Approximate values from a learned model for materials that may not exist (not simulated directly).

formula & space group & functional & valence-band spin-splitting coefficient α [eV Å] \\
\hline
C28H37N3O9 & P1 & ML-r²SCAN with spin–orbit coupling & 0.0109 \\
AlBN$_{10}$Si$_{3}$Th$_{3}$ & P$\bar{3}$ & ML-r²SCAN with spin–orbit coupling & 0.0000 \\
FI$_{2}$Sb & C2/m & ML-r²SCAN with spin–orbit coupling & 0.0000 \\
O$_{8}$SiSrV$_{2}$ & C2/m & ML-r²SCAN with spin–orbit coupling & 0.0000 \\
I$_{5}$KSr$_{2}$ & Pnna & ML-r²SCAN with spin–orbit coupling & 0.0000 \\
AsBa$_{3}$Sb & Ibam & ML-r²SCAN with spin–orbit coupling & 0.0000 \\
C4H6N11ScO2 & C2/c & ML-r²SCAN with spin–orbit coupling & 0.0000 \\
AlH$_{6}$NaRb$_{2}$ & Fm$\bar{3}$m & ML-r²SCAN with spin–orbit coupling & 0.0000 \\
B$_{2}$Cs$_{2}$MgS$_{8}$SeSn$_{2}$ & P$\bar{1}$ & ML-r²SCAN with spin–orbit coupling & 0.0000 \\
GePt$_{2}$S$_{6}$ & C2/m & ML-r²SCAN with spin–orbit coupling & 0.0000 \\
Na$_{3}$Cd$_{2}$H$_{6}$C$_{9}$N$_{7}$Cl$_{18}$ & P1 & ML-r²SCAN with spin–orbit coupling & 0.0709 \\
KRbSiO3 & C2/m & ML-r²SCAN with spin–orbit coupling & 0.0000 \\